Estimates, from a fitted model

# ML-estimated conduction-band effective mass [free electron masses]
CdCl = 0.49
Nd$_{0.96}$La$_{0.04}$Br$_{3}$ = 1.5
As2OSe4 = 0.46
InSb0.59As0.41 = 0.017
Tb$_{0.95}$La$_{0.05}$In$_{3}$S$_{6}$ = 0.42
CrAg$_{2}$InSe$_{4}$ = 0.29
Al$_{2}$Fe$_{2.14}$Co$_{0.86}$Si$_{3}$ = 1.6
SrTb$_{2}$GeO$_{5}$ = 1.0
CsHgSb = 0.08
NiSnN2 = 0.31